Estimates, from a fitted model

Columns: ML-estimated Debye temperature [kelvin]; ML-estimated melting point [K]; ML-estimated compression modulus [GPa]
LaCu5Pd is 275 1258 104
BaMn2Se2O is 233 1545 50
GeNi2Ti is 306 1661 169
Ir8Al41 is 425 1455 124
HfPd2Zn is 210 1602 151
YbNiIn5 is 212 1012 69
Nd3W2PO13 is 379 1857 135
Ni4Sb9.92Sn2.08 is 236 933 81
Gd0.7Y0.3Ni5 is 370 1712 145
Lu0.9Ga0.1Se is 223 2038 80
BaBiNi is 162 1189 44.4
Sb1.8Bi0.24S0.592O2.368 is 239 937 35.0
TaZnGe is 346 1578 142
LaIrSi2In4 (P4/mmm) is 255 1377 92
Hf0.66Ta0.34 is 152 2246 115
Mg2NbB2 is 598 1808 117
ZrGeCo is 407 1867 157
Sr2CaO3 is 475 2547 97
Ca2NdCdCu is 207 875 35.7
MoNb2Sc is 296 1982 145
Ni8Nd7Si10 is 348 1675 118
Zr4Fe2S is 323 1658 135
BaTl2Ni is 155 968 40.3
Ce0.91Fe3.96Ni0.04Sb11.97 is 301 1208 90